# A fitted model's guesses for materials that may not exist

ML-HSE06 predicts that Ba2PuO6H (P1) has an estimated band gap of 3.35 eV.

ML-HSE06 predicts that MnCu6Y4S10 (P-1) has an estimated band gap of 2.56 eV.

ML-HSE06 gives WNbCsO5F2 (Pmm2) an estimated band gap of 3.79 eV.

ML-HSE06 gives GaLi6N3 (C2/m) an estimated band gap of 3.28 eV.

ML-HSE06 predicts that NaCsO (R3m) has an estimated band gap of 2.89 eV.

ML-HSE06 predicts that Sn3CsNaSe7 (P31) has an estimated band gap of 2.11 eV.

ML-HSE06 predicts that UScCsSe5 (Cmcm) has an estimated band gap of 1.81 eV.

ML-HSE06 gives NpLaO4 (C2/c) an estimated band gap of 2.88 eV.

ML-HSE06 predicts that PmHO (R-3m) (remark: 4f levels left out) has an estimated band gap of 4.02 eV.

ML-GW (G₀W₀@r2SCAN) gives BiLi3O4 (Pnma) an estimated band gap of 3.60 eV.

ML-HSE06 gives TiAs3O9 (Cc) an estimated band gap of 2.58 eV.

ML-HSE06 predicts that Y3Ca2TiO8 (R-3m) has an estimated band gap of 2.50 eV.